Estimates, from a fitted model

Columns: ML-estimated lattice constant a [Å]; ML-estimated volume per atom [Å³]; ML-estimated melting point [K]; ML-estimated Debye temperature [kelvin]; ML-estimated bulk modulus [gigapascals]
HoLiSO (#129) is 3.817 15.87 1883 369 83
YFe2B2C (#139) is 3.555 11.00 1939 553 176
FePS2.45Se0.55 (#148) is 6.72 20.2 1024 246 33.2
NaKO (I4/mmm) is 4.383 17.17 1038 367 40.0
Ag3Li3Co2H12 (#230) is 6.65 8.92 644 340 42.4
Ho2TiSiO7 (#227) is 9.57 11.08 2009 541 196
RbCdCO3I (P-6m2) is 5.633 20.7 1006 200 34.2
RbDyTe4 (#125) is 6.97 35.2 1239 171 29.7
Sm3Co29Si4Al10 (P4/nmm) is 9.20 12.72 1609 441 163
Y3ZrBi5 (P63/mcm) is 9.03 27.5 1623 190 67
Ca3Ta2O8 (I41/a) is 7.02 13.26 1997 414 108
Cu0.14In0.86Cr2Se4 (#227) is 11.06 22.1 1326 227 69
Si3Te8 (#166) is 7.80 32.4 759 158 19.0
BaTbCo2O6 (#123) is 3.887 11.43 1608 437 149
Mg0.63Fe2.37S4 (#227) is 9.78 17.73 1385 372 80
Mg4Br6O (#186) is 8.13 24.0 934 215 28.3
EuMn2 (#227) is 7.59 20.0 1190 238 53
Ni0.8Zn0.2 (#225) is 3.849 11.41 1418 421 167
NaC10 (#204) is 5.984 9.90 1842 693 109
PrCo9Ge4 (#140) is 7.40 13.24 1452 378 152
LiNaZnSe2 (#164) is 4.156 21.0 1200 273 38.0
Rb2SnZnSe3.4O0.6 (#121) is 8.91 28.9 1024 169 22.2
Tb0.75La0.45Sr2.7IrO7.35 (#166) is 6.74 14.24 1935 379 124
ScCo4Sn (#216) is 6.59 13.74 1504 363 153
SrGa2As2 (#194) is 4.152 24.1 1399 296 61
CuRh0.84Mn0.16O2 (#166) is 3.776 11.65 1546 345 174
Fe0.18Sb2.82Ti5 (I4/mcm) is 8.79 18.59 1869 312 113
Y3Ni10Co3Ga2 (#191) is 5.069 14.11 1436 374 139
K3Eu3AlP4 (P63mc) is 8.61 28.5 1375 232 32.6
Sr5Cd18Zn13 (P-62m) is 9.19 21.5 844 246 53
Cu1.86Li0.14ZnSnS4 (I-4) is 5.450 20.0 1248 309 70
HfMo0.2Sn1.8 (#194) is 6.86 21.7 1577 244 104